CaMg3MoN4 in I41/a was studied in ML-r2SCANh, where its electronic permittivity equals 6.4.